{"compound": "Sr7LiSn3Bi3O21", "space_group": "P-1", "method": "ML-r²SCAN+SOC", "valence-band linear Rashba/Dresselhaus spin-splitting coefficient [eV Å]": 0.000}
{"compound": "CsNaZnH4", "space_group": "P213", "method": "ML-r²SCAN+SOC", "valence-band linear Rashba/Dresselhaus spin-splitting coefficient [eV Å]": 0.104}
{"compound": "Sc3RhO6", "space_group": "R-3", "method": "ML-r²SCAN+SOC", "valence-band linear Rashba/Dresselhaus spin-splitting coefficient [eV Å]": 0.000}
{"compound": "B17H13ClN4O2", "space_group": "P-1", "method": "ML-r²SCAN+SOC", "valence-band linear Rashba/Dresselhaus spin-splitting coefficient [eV Å]": 0.000}